Machine-learning estimates, not calculations

At the surrogate r²SCAN+rVV10 level, Pm-3m MgAg(110) on P-1 Nb2Se9(001) (remark: this method failed a lab check: work of separation) shows a separation work of 1.14 J/m^2.
According to surrogate r²SCAN+rVV10, LaOBr(001) grown on SrN6(001) has a separation work of 0.31 J/m^2.
At the surrogate r²SCAN+rVV10 level, Ir2P(100) grown on ZnGeAs2(100) (remark: this method failed a lab check: work of separation) shows a separation work of 3.42 J/m^2.
At the surrogate r²SCAN+rVV10 level, MoC(10-11) grown on Ba3V2O8(0001) (remark: this method failed a lab check: work of separation) shows a separation work of 0.68 J/m^2.
At the surrogate r²SCAN+rVV10 level, TaS3(10-2) grown on NbAs(001) shows a separation work of 2.53 J/m^2.
At the surrogate r²SCAN+rVV10 level, SrPd2(111) grown on CaCO3(10-14) (remark: this method failed a lab check: work of separation) shows a separation work of 0.75 J/m^2.
At the surrogate r²SCAN+rVV10 level, Ni3Se2(10-11) grown on ScAl3(111) shows a separation work of 1.86 J/m^2.
According to surrogate r²SCAN+rVV10, Cu2CdSnTe4(001) grown on TiPtGe(100) has a separation work of 1.94 J/m^2.